{"compound": "AuBa/SiO2 stack", "method": "ML-r²SCAN", "remark": "a learned potential made the glass; this method failed a lab check", "effective work function [eV]": 2.86}
{"compound": "crystalline NbZr/HfSiO4 stack", "method": "ML-r²SCAN", "remark": "a learned potential made the glass; this method failed a lab check", "effective work function [eV]": 3.95}
{"compound": "Cd3Sr on amorphous HfO2 with 7 O/nm² between them", "method": "ML-r²SCAN", "remark": "a learned potential made the glass; this method failed a lab check", "effective work function [eV]": 4.16}
{"compound": "W3Tl/HfO2 stack", "method": "ML-r²SCAN", "remark": "a learned potential made the glass; this method failed a lab check", "effective work function [eV]": 4.05}
{"compound": "Ir3Sb/ZrO2 stack", "method": "ML-r²SCAN", "remark": "a learned potential made the glass; this method failed a lab check", "effective work function [eV]": 4.75}
{"compound": "largely disordered PbW/ZrO2 stack", "method": "ML-r²SCAN", "remark": "a learned potential made the glass; this method failed a lab check", "effective work function [eV]": 4.08}
{"compound": "TiV/SiO2 stack", "method": "ML-r²SCAN", "remark": "a learned potential made the glass; this method failed a lab check", "effective work function [eV]": 3.77}
{"compound": "crystalline PtC on amorphous ZrO2", "method": "ML-r²SCAN", "remark": "a learned potential made the glass; this method failed a lab check", "effective work function [eV]": 4.56}
{"compound": "Al3Cr/HfSiO4 stack", "method": "ML-r²SCAN", "remark": "a learned potential made the glass; this method failed a lab check", "effective work function [eV]": 3.89}
{"compound": "largely disordered Pb3Ru on amorphous ZrO2", "method": "ML-r²SCAN", "remark": "a learned potential made the glass; this method failed a lab check", "effective work function [eV]": 4.11}
{"compound": "SrHf/HfSiO4 stack", "method": "ML-r²SCAN", "remark": "a learned potential made the glass; this method failed a lab check", "effective work function [eV]": 3.65}
{"compound": "largely disordered LaTa/HfO2 stack", "method": "ML-r²SCAN", "remark": "a learned potential made the glass; this method failed a lab check", "effective work function [eV]": 3.35}
{"compound": "Ta3Sb/Al2O3 stack, with 2 interfacial O atoms per nm²", "method": "ML-r²SCAN", "remark": "a learned potential made the glass; this method failed a lab check", "effective work function [eV]": 4.31}
{"compound": "PtAu/Al2O3 stack, with 7 interfacial O atoms per nm²", "method": "ML-r²SCAN", "remark": "a learned potential made the glass; this method failed a lab check", "effective work function [eV]": 6.49}
{"compound": "SbAl on amorphous HfO2", "method": "ML-r²SCAN", "remark": "a learned potential made the glass; this method failed a lab check", "effective work function [eV]": 3.54}
{"compound": "crystalline Mo3WN4/Al2O3 stack", "method": "ML-r²SCAN", "remark": "a learned potential made the glass; this method failed a lab check", "effective work function [eV]": 4.26}
{"compound": "Sb3Ag/ZrO2 stack", "method": "ML-r²SCAN", "remark": "a learned potential made the glass; this method failed a lab check", "effective work function [eV]": 4.57}
{"compound": "Sb3Al/SiO2 stack", "method": "ML-r²SCAN", "remark": "a learned potential made the glass; this method failed a lab check", "effective work function [eV]": 4.11}
{"compound": "CdHf/SiO2 stack", "method": "ML-r²SCAN", "remark": "a learned potential made the glass; this method failed a lab check", "effective work function [eV]": 3.70}
{"compound": "largely disordered Sc3Os/ZrO2 stack", "method": "ML-r²SCAN", "remark": "a learned potential made the glass; this method failed a lab check", "effective work function [eV]": 3.51}
{"compound": "BiW on amorphous HfO2", "method": "ML-r²SCAN", "remark": "a learned potential made the glass; this method failed a lab check", "effective work function [eV]": 4.24}
{"compound": "Ni3Zr/ZrO2 stack, with 2 interfacial O atoms per nm²", "method": "ML-r²SCAN", "remark": "a learned potential made the glass; this method failed a lab check", "effective work function [eV]": 3.97}
{"compound": "LaSr/Al2O3 stack", "method": "ML-r²SCAN", "remark": "a learned potential made the glass; this method failed a lab check", "effective work function [eV]": 3.30}
{"compound": "MoCu/ZrO2 stack", "method": "ML-r²SCAN", "remark": "a learned potential made the glass; this method failed a lab check", "effective work function [eV]": 4.01}